Estimated by a model fitted to DFT

crystal, space group, case, functional, remark, result
monoclinic ZrO2, -, Ag on Zr's site next to interstitial N, estimated HSE06, -, binding energy for all-neutral constituents 4.21 eV
α-quartz SiO2, -, B occupying one Si site and Ca on the Si sublattice on neighbouring sites, ML-predicted HSE06, shallow levels aren't counted, energy of the +2/+1 transition above the valence band top 0.13 eV
α-Al2O3, R-3c, complex of one Ga atom in place of a host Al atom and the Sn-on-Al substitution at nearest-neighbour separation, ML-estimated HSE06, shallow levels aren't counted, -1/-3 level relative to the VBM 7.68 eV
HfZrO4, Pc, "first-neighbour pair formed by the C_Zr substitutional defect and La at a site normally held by Hf, an ordered alloy", surrogate HSE06, shallow levels aren't counted, (-3/-5) level measured from the valence band maximum 5.04 eV
HfSiO4, I41/amd, nearest-neighbour pair of substitutional C on the O site and a single Na interstitial, surrogate HSE06, shallow levels aren't counted, transition level above valence band (+3/+1) 2.42 eV
cubic InP, F-43m, Nb occupying one In site paired with F on the P sublattice at nearest-neighbour distance, surrogate HSE06, -, neutral complex dissociation energy 0.86 eV
silicon, -, interstitial As atom in charge state 0, ML-predicted HSE06, -, kinetic barrier to long-range diffusion 0.26 eV
SiGe, -, "interstitial Ni atom in charge state +1, ordered zinc-blende", ML-predicted r2SCAN, -, energy barrier for diffusion (excluding formation) 0.33 eV